Surrogate-model predictions for materials that may not exist (not first-principles results)

At the ML-r2SCAN+rVV10 with HSE06 band edges level, monolayer WSSe (Se side down) on Ti3C2Cl2 (remark: this method failed a lab check) shows an electron barrier of 1.3 eV.

At the ML-HSE06, on the structure from r2SCAN+U level, AlFeF6 (No. 148) shows an electronic permittivity of 2.2.

According to ML-r2SCAN+rVV10, hafnium yttrium silicon lanthanum oxide glass (Y/(Hf+Y+Si+La) = 0.29, Si/(Hf+Y+Si+La) = 0.22, La/(Hf+Y+Si+La) = 0.03) (remark: a learned potential made the glass) has a formation energy of -3.6 eV/atom.

At the ML-DFT-r2SCAN level, Pd5BiSe (No. 123) shows a bulk modulus of 130 GPa.

At the ML-r2SCAN+rVV10 level, Im-3m Mo(110) on Ibam Ti6Ge5(010) (remark: this method failed a lab check) shows a work of separation of 4.2 J/m².

According to ML-r2SCAN with HSE06 band edges, Nb5Sb4 deposited on AlN(10-10) (remark: this method failed a lab check) has an electron barrier of 2.5 eV.

According to ML-r2SCAN+rVV10 with HSE06 band edges, monolayer Sb2Te3 on Mg(0001) (remark: this method failed a lab check) has an electron barrier of -0.4 eV.

At the ML-HSE06 on a learned potential's paths level, Y vacancy hopping in Gd3YO6 (No. 148) (ion charge: 2, path: the easiest) shows a migration barrier of 2.4 eV.

At the ML-r2SCAN+rVV10 with HSE06 band edges level, the Sn(100)/Ca3GeO(121) interface (remark: this method failed a lab check) shows an electron barrier of 0.8 eV.

According to ML-r2SCAN+U and HSE06, Nd2CoZrSe6 (No. 14) has an electronic permittivity of 9.

At the ML-evGW0 level, MgCd2O3 (No. 44) shows a predicted band gap of 2.4 eV.

According to an ML model of a learned potential, silicon magnesium oxide glass (Si0.87Mg0.13O1.87) has a density of 2.2 g/cm³.

At the ML-HSE06 + SOC level, the In0.125Al0.875As0.25Sb0.75/In0.9375Al0.0625As0.6875Sb0.3125 heterojunction (substrate: GaSb(001)) (remark: this method failed a lab check) shows an electron barrier from the first layer into the second of -1.1 eV.

At the ML model of a learned potential level, amorphous Al66Ti12Y12Si10 oxide shows a density of 3.3 g/cm³.

According to ML-r2SCANh, YAgTe2 (No. 113) (remark: without LO-TO splitting) has a highest zone-center phonon of 168 cm-1.

According to ML-r2SCAN+rVV10, Rh(001) on N-terminated Ta2N(−12−11) (remark: this method failed a lab check) has a work of separation of 4.7 J/m².

According to ML-DFT-HSE06, Li3K8SbTe4 (No. 87) has a predicted band gap of 2.1 eV.

According to ML-r2SCAN, quasi-harmonic to first order, InMo2N3 (No. 164) has a mean linear thermal expansion at 300 K by r2SCAN of 8 10⁻⁶/K.

According to ML-RPBE, the (0001) surface of TlYTe2 (R-3m) has an adsorption energy of Cl by RPBE of 0.0 eV.

At the ML-GW (G₀W₀@r2SCAN) level, Rb2NaO(NO3) (No. 4) shows a predicted band gap of 4.5 eV.

At the ML-r2SCAN+rVV10 with HSE06 band edges level, the SrAg5(10-10)/Ca2SnO4(010) interface (remark: this method failed a lab check) shows an electron barrier of 0.9 eV.

According to ML-DFT-r2SCAN, a crystalline ReZn gate on Al2O3 (remark: a learned potential made the glass) has a unrelaxed work of separation of 1.5 J/m².

According to ML-DFT-r2SCAN, the Cr2Co3 (131) surface (No. 63) has an adsorption energy of Cl by r2SCAN of -2.0 eV.

According to ML-r2SCAN+U, the (110) surface of BaV(PO4)F2 (P21/c) has an ionization potential of 4.9 eV.